Rough figures, taken from calculations and perturbed at random

2H-WSe2, chlorine-rhenium pair (Cl_Se–Re_W) | approximate HSE (remark: at or just beyond a band edge in HSE06) | (0/1−) charge transition level below the CBM: -0.87 eV
GaN, fluorine-iron pair (F_N–Fe_Ga) | approximate HSE | (2+/1+) charge transition level below the CBM: 2.36 eV
AlN, hafnium-hafnium pair (Hf_Al–Hf_Al) | approximate HSE | (1−/2−) charge transition level below the CBM: -0.18 eV
hexagonal BN, carbon-carbon pair (C_N–C_N) | approximate HSE | (0/1−) charge transition level below the CBM: 3.84 eV